Ba2RuIrGa6 (Fm-3m); ML-r2SCAN; resistivity times mean free path: 34.2 ×10⁻¹⁶ Ω m²
AlBiZn2 (Pbcm); ML-r2SCAN; resistivity times mean free path: 21.0 ×10⁻¹⁶ Ω m²
SnPtSc (Imma); ML-r2SCAN; resistivity times mean free path: 17.5 ×10⁻¹⁶ Ω m²
AuNi2Sr2 (P4/mbm); ML-r2SCAN; resistivity times mean free path: 21.8 ×10⁻¹⁶ Ω m²
YZn3Pd6 (P21/m); ML-r2SCAN; resistivity times mean free path: 18.1 ×10⁻¹⁶ Ω m²
Tb2Fe2Si2C (C2/m); ML-r2SCAN; resistivity times mean free path: 53.5 ×10⁻¹⁶ Ω m²
SnAu2Dy2 (P42/mnm); ML-r2SCAN; resistivity times mean free path: 27.0 ×10⁻¹⁶ Ω m²
Mn3Ru2Tb3 (Cmcm); ML-r2SCAN; resistivity times mean free path: 29.1 ×10⁻¹⁶ Ω m²
BiTa6Sb (Pm-3); ML-r2SCAN; resistivity times mean free path: 39.4 ×10⁻¹⁶ Ω m²
PdRh3La6 (R3); ML-r2SCAN; resistivity times mean free path: 31.8 ×10⁻¹⁶ Ω m²
Ag8Au (P-3m1); ML-r2SCAN; resistivity times mean free path: 9.9 ×10⁻¹⁶ Ω m²
AgCu3NbSe6 (Pmn21); ML-r2SCAN+rVV10; resistivity times mean free path: 36.0 ×10⁻¹⁶ Ω m²
Pt3Sc (P4/nmm); ML-r2SCAN; resistivity times mean free path: 11.3 ×10⁻¹⁶ Ω m²
AlPt9Y2 (Cmmm); ML-r2SCAN; resistivity times mean free path: 15.1 ×10⁻¹⁶ Ω m²
Sn2Zr (Fddd); ML-r2SCAN; resistivity times mean free path: 17.2 ×10⁻¹⁶ Ω m²
Sn2PdNi (P21/m); ML-r2SCAN; resistivity times mean free path: 12.3 ×10⁻¹⁶ Ω m²